Machine-learning estimates for materials that may not exist:

Calculations on monoclinic Zn2Sc4ZrHf2 (C2/m) with ML-DFT (r2SCAN) yield a R at λ = 450 nm of 52.0 %.

With ML-DFT (r2SCAN), we obtain for tetragonal ordered ScGa0.8Al0.2 (P4/mmm) a R at λ = 450 nm of 56.7 %.

With ML-DFT (r2SCAN), we obtain for orthorhombic CuNb3Ca3 (Cmcm) a R at λ = 450 nm of 53.6 %.

With ML-DFT (r2SCAN), we obtain for trigonal Ni2MgLaSi2 (P-3m1) a R at λ = 450 nm of 41.7 %.

With ML-DFT (r2SCAN), we obtain for cubic Zn6Ca (Pm-3m) a R at λ = 450 nm of 65.8 %.

With ML-DFT (r2SCAN), we obtain for Hf4ZnAlAs2 (P-6m2) a R at λ = 450 nm of 45.0 %.

With ML-DFT (r2SCAN), we obtain for Sr2Pd4Ga3Ag (I4mm) a R at λ = 450 nm of 50.0 %.

With ML-DFT (r2SCAN), we obtain for hexagonal Ni6MoMn (P-6m2) a R at λ = 450 nm of 65.2 %.

With ML-DFT (r2SCAN), we obtain for Ca2Ta3Mn (P63/mmc) a R at λ = 450 nm of 52.8 %.

With ML-DFT (r2SCAN), we obtain for tetragonal Mn3Se (I-4) a R at λ = 450 nm of 44.1 %.

With ML-DFT (r2SCAN), we obtain for tetragonal Cu2Mo2SrC (P4/mmm) a R at λ = 450 nm of 50.4 %.

With ML-DFT (r2SCAN), we obtain for monoclinic Ni2Co3V6Mg (Cc) a R at λ = 450 nm of 60.4 %.

Calculations on tetragonal PtRh9Ni2 (P4/mmm) with ML-DFT (r2SCAN) yield a R at λ = 450 nm of 75.5 %.

Calculations on monoclinic Sr8ZnGe21Au7 (Pm) with ML-DFT (r2SCAN) yield a R at λ = 450 nm of 51.4 %.

With ML-DFT (r2SCAN), we obtain for tetragonal C2RhSi2 (P4/mbm) a R at λ = 450 nm of 34.6 %.

Calculations on orthorhombic Al3Y3Ge2 (Cmcm) with ML-DFT (r2SCAN) yield a R at λ = 450 nm of 49.3 %.

With ML-DFT (r2SCAN), we obtain for orthorhombic MgAg5Te4 (Immm) a R at λ = 450 nm of 34.7 %.

Calculations on trigonal BiNbTiC (P-3m1) with ML-DFT (r2SCAN) yield a R at λ = 450 nm of 46.9 %.

With ML-DFT (r2SCAN), we obtain for tetragonal Al4Rh5Mg (P4/mmm) a R at λ = 450 nm of 46.4 %.

With ML-DFT (r2SCAN), we obtain for orthorhombic Ru2Sc3Ge3 (Cmcm) a R at λ = 450 nm of 45.3 %.

Calculations on HfAl5ZnNi (Cmmm) with ML-DFT (r2SCAN) yield a R at λ = 450 nm of 59.7 %.

With ML-DFT (r2SCAN), we obtain for CuPdSb (P21/m) a R at λ = 450 nm of 49.5 %.

With ML-DFT (r2SCAN), we obtain for Gd5Co2Bi (Immm) a R at λ = 450 nm of 46.1 %.

With ML-DFT (r2SCAN), we obtain for triclinic Cu14MgHfAsP3 (P-1) a R at λ = 450 nm of 52.2 %.

Calculations on tetragonal Al2Mg9Y (I41/amd) with ML-DFT (r2SCAN) yield a R at λ = 450 nm of 76.4 %.

With ML-DFT (r2SCAN), we obtain for orthorhombic InAu2AgSn (Cmcm) a R at λ = 450 nm of 71.5 %.

Calculations on orthorhombic SnRuBa (Fdd2) with ML-DFT (r2SCAN) yield a R at λ = 450 nm of 42.9 %.

Calculations on hexagonal Ga3VMg3Ge2 (P-62m) with ML-DFT (r2SCAN) yield a R at λ = 450 nm of 60.5 %.

Calculations on tetragonal AlTi2Ge3 (I4mm) with ML-DFT (r2SCAN) yield a R at λ = 450 nm of 51.0 %.

Calculations on monoclinic Hf2InSbPt4Au4 (Cc) with ML-DFT (r2SCAN) yield a R at λ = 450 nm of 49.9 %.

With ML-DFT (r2SCAN), we obtain for Nb2Mo3B2 (Cmmm) a R at λ = 450 nm of 54.9 %.

Calculations on monoclinic Mn4Pt3Sc2 (C2/m) with ML-DFT (r2SCAN) yield a R at λ = 450 nm of 48.0 %.